Neural-network predictions:

Q: What does ML-DFT (r2SCAN) give for La3Pb on amorphous Al2O3 (remark: a learned potential made the glass; this method failed a lab check)?
A: The effective work function is 3.36 eV.

Task: estimate the ML-r2SCAN+rVV10 result for amorphous Ga8Sn8S84 (remark: a learned potential made the glass).
Answer: E 16.3 GPa

Q: What does an ML model of a learned potential give for amorphous Si11Sb9Se55Te25?
A: The density ρ is 4.51 g cm⁻³.

Q: What does ML-DFT (r2SCAN) give for a neutral protactinium vacancy in Ca4PaTcCl8 [P-4] (Pa-rich chemical potentials)?
A: The E_f is 1.28 eV.

Q: What does ML-r2SCAN, quasi-harmonic to first order give for YGaTeO6 [P21]?
A: The r²SCAN orientation-averaged coefficient of linear thermal expansion at 300 K is 5.6 ×10⁻⁶ K⁻¹.

Task: estimate the ML-DFT (r2SCAN) result for the Ir/O-terminated diamond (110) interface.
Answer: specific interfacial energy 3.32 J/m2

Q: What does ML-r2SCAN+D3 give for amorphous Ga9Ge19As36Te6S30 (remark: a learned potential made the glass)?
A: The predicted Eg (without band tails) is 1.47 eV.

Task: estimate the ML-r2SCAN+rVV10 with HSE06 band edges result for Pa-3 FeS2(100) on Pnma Sn2S3(001).
Answer: ΔEv (FeS2 relative to Sn2S3) -0.69 eV

Task: estimate the ML-DD-RSH-CAM result for a mercury antisite on the selenium site in Mg2HgSe3 [Cc] (remark: further charges may be stable).
Answer: trap level Et − Ev (0/1−) 2.81 eV

Task: estimate the ML-DFT (r2SCAN) result for Ca2ZnIn4Bi2O12 [P-1].
Answer: average lattice thermal conductivity κL at 300 K without isotope scattering (Boltzmann transport equation, r2SCAN) 2.65 W m-1 K-1

Task: estimate the ML-DFT (r2SCAN) result for the TiP/AlN (0001) interface.
Answer: specific interfacial energy 2.16 J/m2

Task: estimate the ML-r2SCAN+rVV10 result for amorphous Sn33Si24In22Mo21 oxide (remark: a learned potential made the glass).
Answer: E 82 GPa

Task: estimate the ML-r2SCAN+rVV10 result for 1L-WS2 supported on Ir (111).
Answer: work per unit area to rigidly separate the interface 1.19 J/m2

Q: What does ML-r2SCAN+rVV10 give for amorphous Si70Mg30 oxynitride with 26% N (remark: a learned potential made the glass)?
A: The E is 119 GPa.

Q: What does ML-DFT (r2SCAN) give for amorphous Co49Fe40Nb4B7 (remark: a learned potential made the glass; the modulus is about 15% above a fully relaxed glass's)?
A: The E is 159 GPa.

Task: estimate the ML-r2SCAN+rVV10 result for amorphous Si0.63Mg0.21B0.16O1.585N0.083 (remark: a learned potential made the glass).
Answer: E 72 GPa

Task: estimate the ML-DFT (r2SCAN) result for the (110) facet of HfMgB4 [Cmce].
Answer: work function 4.09 eV

Q: What does an ML model of the study of a defect (r2SCAN, against HSE06's band edges, with one trapped carrier's self-interaction removed) give for hydrogen at an interstitial site in distrontium stannate [P42/ncm] (remark: further charges may be stable)?
A: The E_f(defect) at EF = (EV + EC)/2 for the most favorable chemical potentials is 0.41 eV.

Q: What does ML-r2SCAN+U give for Ce5YV2Cr2O18 [I-4m2] (remark: without LO-TO splitting)?
A: The highest Γ-point phonon frequency is 793 1/cm.

Q: What does an ML model of the study of a defect (r2SCAN+rVV10, against HSE06's band edges) give for sulfur at an interstitial site in Al2AsP [Pna21] (remark: further charges may be stable)?
A: The E_f(defect) at EF = (EV + EC)/2 for the most favorable chemical potentials is 2.98 eV.

Task: estimate the ML-DFT (r2SCAN) result for a dilute Cu dopant in zirconium [P63/mmc].
Answer: ΔH_sol (elemental solute reference) 0.58 eV

Task: estimate the ML-DFT (r2SCAN) result for Ni3CaTiTeO9 [P63mc].
Answer: conduction-band effective mass 1.78 mₑ

Task: estimate the ML-DFT (r2SCAN) result for Y14ZnBi [Amm2].
Answer: ωp 1.32 eV

Task: estimate the ML-r2SCAN+rVV10 result for 1L-Bi2Te3 supported on Zr (0001).
Answer: work per unit area to rigidly separate the interface 3.52 J/m2

Task: estimate the ML-DFT (r2SCAN) result for Sc4SnTe3 [Cmmm].
Answer: intrinsic resistivity at 300 K 31.2 micro-ohm cm

Q: What does ML-HSE06 with spin–orbit coupling give for InSb/AlAs0.6875Sb0.3125 on In0.0625Al0.9375As0.5P0.5(001) (remark: this method failed a lab check)?
A: The ΔEv (InSb relative to AlAs0.6875Sb0.3125) is 1.41 eV.

Task: estimate the ML-DFT (r2SCAN) result for BaBeH4 [P42/nmc].
Answer: conduction-band effective mass 0.63 mₑ

Q: What does ML-r2SCAN+rVV10 give for the (101) surface of Fr6OI4 [P-1]?
A: The surface energy γ is 0.18 J/m2.

Q: What does ML-r2SCAN+rVV10 give for Cs4Rb2BiAs [P-6m2]?
A: The conduction-band effective mass is 0.180 mₑ.

Task: estimate the ML-DFT (r2SCAN) result for Ba4TiPdNb2O12 [R-3m].
Answer: bulk modulus K 153 GPa

Q: What does ML-r2SCAN with HSE06 band edges give for Sr on Ag's site in TmErAg2Se4 [Cmm2] (remark: further charges may be stable; 4f levels left out)?
A: The trap level Et − Ev (1+/0) is 1.83 eV.

Q: What does ML-r2SCAN+rVV10 give for amorphous Ge19Te45Se22S14 (remark: a learned potential made the glass)?
A: The per-atom formation energy is -0.05 eV/atom.